Rough figures, taken from calculations and perturbed at random

Crystal & Symmetry & System & Method & Remark & Result \\
\hline
c-BN & - & first-neighbour pair formed by an empty B lattice site and a vacancy left by a missing N atom & approximate HSE06 & - & thermodynamic charge transition level (+2/+1) from the valence band 1.05 eV \\
baddeleyite (ZrO2) & - & complex of a single Mg atom replacing Zr and N substituting for O at nearest-neighbour separation & approximate HSE06 & Mg_Zr–N_O(+5) has rearranged away from the named sites; Mg_Zr–N_O(+5) may not be converged & +5/+3 thermodynamic level (from VBM) 1.12 eV \\
bixbyite In2O3 & - & O monovacancy as a nearest neighbour of one Hf atom in place of a host In atom & approximate HSE06 & - & +2/+1 level relative to the VBM 1.99 eV \\
HfZrO4 & Pc & Ti occupying one Hf site as a nearest neighbour of Al substituting for Zr, an ordered alloy & approximate HSE06 & - & E(-1/-2) − E_VBM 4.12 eV \\